# ML estimates for possibly hypothetical materials (not first-principles results)

[ML-r2SCAN+rVV10] Li2Ba4Cd3P6 in Cmcm: estimated band-gap energy = 0.7 eV
[ML-r2SCAN+rVV10] K2Ba6CuAg9Te18 in Immm: compression modulus = 38 GPa
[ML-r²SCAN] YCoGa3Ge in C2: elastic shear modulus = 54 GPa
[an ML model of the study of adsorption in HSE06+D4 (starting from r2SCAN's structures)] V3N2 in R-3c, (01-12) facet: O adsorption energy (HSE06+D4) = -1.8 eV
[ML-r²SCAN] Mg solute in Ag at 400 K: grain boundary segregation free energy = -0.2 eV
[ML-r2SCAN+rVV10 with HSE06 band edges] Zn(0001) bonded to TiO2(101) (anatase structure): n-type barrier height = 0.2 eV
[ML-r2SCAN+rVV10] CaSbTe3 in P212121: E_f = -0.8 eV/atom
[ML-r2SCAN+rVV10 with HSE06 band edges] P(010) (Cmce) on a Sr2Ta2O7(010) (Cmcm) substrate: VBO (P − Sr2Ta2O7) = 2.8 eV
[ML-r2SCAN+rVV10] a-InS (atomic ratio In:S = 39:61) (remark: a learned potential made the glass): energy of formation from the elements = -0.7 eV/atom
[ML-r2SCAN+rVV10] Mg4Zn4SnTe6Se4 in R-3m: estimated band-gap energy = 0.0 eV
[ML-HSE] Mg4Zr2ZnAsN5 in I-4, N vacancy (remark: further charges may be stable): E(0/-1) - E_VBM = 2.2 eV
[ML-r2SCAN+U] ZrMn6Cr2O11 in C222: E_f = -2.3 eV/atom
[ML-r2SCAN+rVV10 with HSE06 band edges] Fm-3m KBr(110) on P-3m1 HfS2(0001): VBO (KBr − HfS2) = 0.1 eV
[ML-r2SCAN+rVV10] Na3BiCl6 in C2: E_f = -1.8 eV/atom
[ML-r2SCAN+rVV10] InRh5S8 in Pma2: compression modulus = 125 GPa
[ML-r²SCAN] Mg3In6Al2 in P-1: plasma frequency ωp = 6.9 eV